Estimates, from a fitted model

# ML-estimated bandgap [electron volts]; ML-estimated Debye temperature θ_D [kelvin]; ML-estimated linear thermal expansion coefficient [10⁻⁶/K]
Ba2CrReS6 = 0.68 252 13.5
Mg3K2O4 = 5.5 552 14.6
Tm1.8Tb0.2SO2 = 4.4 376 9.6
Lu0.4Tb0.6VO4 = 3.6 409 4.6
Gd3GaSn3O9 = 2.8 326 9.7
V3As1.6N0.4O9 = 1.5 401 11.5
Zn0.1Mg0.9Te = 3.2 200 5.6
As8Ge3I2O17 = 3.5 264 17.2
ZnGeSb2 = 0.54 259 7.6
BaO0.2S0.8 [Fm-3m, No. 225] = 3.4 224 14.4
VSrNO2 = 1.8 416 11.9
NdNaP2S6 = 2.7 251 18.3
FeMg2Na3H9 = 2.6 563 24.7
MnGd3Sr6Sb3O20 = 2.5 442 8.5
Tl4Cu3Bi9Se17 = 0.42 156 15.7
Ca0.8Sr0.2IH = 4.4 208 26.7
SnLaAsS = 0.65 243 13.5
SbPPd [Cc, No. 9] = 0.37 309 10.1
CuH3C2N4O [P21/c] = 2.9 308 22.3
ZnMn2BaSe3O9 = 3.7 308 14.7
Pb6Zn2Sr3Na10Se22 = 1.5 183 22.3
N0.6O0.4 = 3.7 202 36.1
Na2Co2.7Be0.3H6S3O16 = 3.9 441 17.1
Fe2Ga3Tm12Sb3Te29 = 0.33 187 13.5